crystal, symmetry, case, functional, remark, (+/0) level relative to the valence band maximum [eV]
AsSe2, C2, bromine-on-selenium substitution, ML-r2SCAN+rVV10 with HSE06 band edges, further charges may be stable, 1.1
BaSc2Si3O10, P2_1/m, vanadium-on-scandium substitution, ML-r2SCAN with HSE06 band edges, further charges may be stable, 2.5
SrGe2P2, P4_2mc, germanium-site vacancy, ML-DD-RSH-CAM, further charges may be stable, 0.2
BaMg5P4, P-3m1, phosphorus-site vacancy, ML-r2SCAN+rVV10 with HSE06 band edges, further charges may be stable, 1.6
ZrSeS, C2/m, phosphorus-on-zirconium substitution, ML-r2SCAN+rVV10 with HSE06 band edges, further charges may be stable, 0.9
BaCuSi2As3, Pnma, barium-site vacancy, ML-hybrid DFT (HSE06), further charges may be stable, 0.0
CaTa2O6, C2/m, Cl on O's site, ML-hybrid DFT (HSE06), further charges may be stable, 4.6
AcVO4, I4_1/amd, oxygen interstitial, ML-r2SCAN with HSE06 band edges, further charges may be stable, 1.0